Properties predicted by machine learning for possibly hypothetical materials (not first-principles results)

cubic Cr3Ge4 (I-43d)
functional: ML-DFT-r2SCAN
resistivity at 300 K: 134 μΩ cm

orthorhombic Ga3InMg9NTe3Y3 (Fmmm)
functional: ML-DFT-PBEsol
resistivity at 300 K: 49 μΩ cm

orthorhombic Al2BaPt (Cmcm)
functional: ML-DFT-r2SCAN
resistivity at 300 K: 28.0 μΩ cm

cubic Pb3Sr (Pm-3m)
functional: ML-PBEsol+SOC
resistivity at 300 K: 36.0 μΩ cm

orthorhombic BiCs4KO3Ta (Cmc2_1)
functional: ML-DFT-PBEsol
resistivity at 300 K: 46.4 μΩ cm

trigonal CGa6Ta10 (P-31m)
functional: ML-DFT-r2SCAN
resistivity at 300 K: 58 μΩ cm

Zn6In2Co3Ir9 (Pm-3n)
functional: ML-DFT-r2SCAN
resistivity at 300 K: 13.9 μΩ cm

In2Ni14Bi7Pd3Rh21 (P-3m1)
functional: ML-DFT-r2SCAN
resistivity at 300 K: 34.9 μΩ cm

monoclinic Ag3Br2F6Sn (C2/m)
functional: ML-DFT-PBEsol
resistivity at 300 K: 112 μΩ cm

hexagonal Ag3Co6Gd3Pt5 (P-62m)
functional: ML-DFT-PBEsol
resistivity at 300 K: 32.1 μΩ cm

cubic Co3Np (Pm-3m)
functional: ML-DFT-PBEsol
resistivity at 300 K: 19.1 μΩ cm

Tb3Nb2Co4B6 (P3m1)
functional: ML-DFT-r2SCAN
resistivity at 300 K: 68 μΩ cm

rhombohedral C2Hf3Mn2Ti (R3m)
functional: ML-DFT-r2SCAN
resistivity at 300 K: 61 μΩ cm

tetragonal MgTc (P4/nmm)
functional: ML-DFT-r2SCAN
resistivity at 300 K: 17.3 μΩ cm

tetragonal BaGe4Pt4 (I4/m)
functional: ML-DFT-r2SCAN
resistivity at 300 K: 49 μΩ cm

orthorhombic AlY2Zn3 (Fmmm)
functional: ML-DFT-r2SCAN
resistivity at 300 K: 34.0 μΩ cm

Ti4Sb3 (Pbam)
functional: ML-DFT-r2SCAN
resistivity at 300 K: 120 μΩ cm

orthorhombic Al2Au6Ba4Mn11 (Ibam)
functional: ML-DFT-r2SCAN
resistivity at 300 K: 130 μΩ cm

hexagonal Ge2Re3Sn (P6/mmm)
functional: ML-PBEsol+SOC
resistivity at 300 K: 54 μΩ cm

monoclinic Cr3Ga5Mn2U (P2_1/c)
functional: ML-DFT-PBEsol
resistivity at 300 K: 139 μΩ cm

rhombohedral Fe3Ni6S8 (R3m)
functional: ML-PBEsol+SOC
resistivity at 300 K: 82 μΩ cm

rhombohedral GeIn3O6 (R-3)
functional: ML-DFT-r2SCAN
resistivity at 300 K: 22.2 μΩ cm

Sr2Zn2SiGe (Pbca)
functional: ML-DFT-r2SCAN
resistivity at 300 K: 73 μΩ cm

Mn4ZnC2P (P-6m2)
functional: ML-DFT-r2SCAN
resistivity at 300 K: 65 μΩ cm

MgRu2Co3 (P4mm)
functional: ML-DFT-r2SCAN
resistivity at 300 K: 27.9 μΩ cm

cubic GeNi2Pt (F-43m)
functional: ML-DFT-PBEsol
resistivity at 300 K: 15.0 μΩ cm

tetragonal Rh4Ta (I4/m)
functional: ML-DFT-r2SCAN
resistivity at 300 K: 23.0 μΩ cm

tetragonal FeGa2Pd7 (I4/mmm)
functional: ML-DFT-PBEsol
resistivity at 300 K: 13.6 μΩ cm

monoclinic FeOTa5Ti (P2/c)
functional: ML-DFT-r2SCAN
resistivity at 300 K: 90 μΩ cm

monoclinic Al2RhSi2 (C2/m)
functional: ML-DFT-r2SCAN
resistivity at 300 K: 26.7 μΩ cm

orthorhombic Ba6Pt (Pnma)
functional: ML-PBEsol+SOC
resistivity at 300 K: 130 μΩ cm

cubic Au2SbY (Fm-3m)
functional: ML-DFT-r2SCAN
resistivity at 300 K: 41.5 μΩ cm